Values estimated by a neural network for real and hypothetical materials (not simulated directly):

ML-r2SCAN meta-GGA run on AlCaSe4Y (P2_1/m), (010)-oriented surface, from the bulk band edges finished: electron affinity = 4.33 eV
ML-r2SCAN meta-GGA run on BaCaIn2Pd2 (P-3m1) finished: vF,rms = 5.30 ×10⁵ m/s
ML-r2SCAN with HSE06's shift run on melt-quenched amorphous TaLaTiOx (Ta:La:Ti = 49:45:6) (remark: a learned potential made the glass; this method failed a lab check) finished: refractive index at 633 nm = 2.076
ML-r2SCAN+rVV10 run on Sb2O2S (R-3m), at 300 K finished: CV = 2.00 MJ/(m³ K)
ML-r2SCAN+rVV10 run on AsSe3Y3 (P2_1/m) finished: E_coh per atom = 5.48 eV/atom
ML-r2SCAN meta-GGA run on Si3ZnZr2 (Fmmm) finished: ε2^inter(1.5 eV) = 28.1
ML-r2SCAN meta-GGA run on AgDy2S4 (Fd-3m) finished: ratio of bulk modulus to shear modulus = 4.75
ML-r2SCAN and HSE06 run on CaF6Ir (I2_12_12_1) finished: ΣI_IR = 2031 km/mol